These calculated values have been blurred a little, so none is exact

Q: What does approximate HSE06 give for a Zr–Zr defect pair (Zr(Ga)–Zr(Ga)) in beta-gallium oxide?
A: The association energy (energy cost of separating the pair) for (Zr(Ga)–Zr(Ga))^{••} from Zr(Ga)^{•} + Zr(Ga)^{•} is -0.34 eV.

Q: What does approximate HSE06 give for a defect pair of Mg at the Si position and vanadium at the Si position in 4H-silicon carbide?
A: The association energy (energy cost of separating the pair) for neutral pair from neutral constituents is 1.63 eV.